Predictions of a model fitted to DFT for real and hypothetical materials (not calculations):

At the ML-DFT (r2SCAN) level, Hf$_5$Ti$_5$Ge$_5$Os in P1 shows a formation energy from the elements of -0.72 eV atom⁻¹. At the ML-HSEsol level, ScZn$_4$FeSn$_3$O$_{13}$ in I$\bar{4}$2m shows a formation energy from the elements of -1.89 eV atom⁻¹. At the ML-DFT (r2SCAN) level, V$_2$PtC in R$\bar{3}$m shows a formation energy from the elements of -0.61 eV atom⁻¹. According to ML-r2SCAN+rVV10, Tl3GdS3 in P21/m has a formation energy from the elements of -1.14 eV atom⁻¹. At the ML-DFT (r2SCAN) level, Ba$_4$Al$_9$GaNi$_2$ in P$\bar{4}$m2 shows a formation energy from the elements of -0.29 eV atom⁻¹. At the ML-r2SCAN+rVV10 level, PtLu$_{15}$Se$_{16}$S$_8$ in Cm shows a formation energy from the elements of -2.02 eV atom⁻¹. At the ML-DFT (r2SCAN) level, YZr8 in I4/mmm shows a formation energy from the elements of 0.11 eV atom⁻¹. At the ML-r2SCAN+rVV10 level, Zr7MoN8 in Amm2 shows a formation energy from the elements of -1.83 eV atom⁻¹. At the ML-DFT (r2SCAN) level, Ca$_3$Sn$_4$Zn$_2$ in C2/m shows a formation energy from the elements of -0.52 eV atom⁻¹. According to ML-r2SCAN+rVV10, Sr$_3$Ta$_2$H$_6$O in Pm has a formation energy from the elements of -0.83 eV atom⁻¹. According to ML-DFT (r2SCAN), Y$_3$SbO$_3$ in C2/m has a formation energy from the elements of -3.13 eV atom⁻¹. According to ML-DFT (r2SCAN), Sr$_4$AgSn in C2/c has a formation energy from the elements of -0.38 eV atom⁻¹.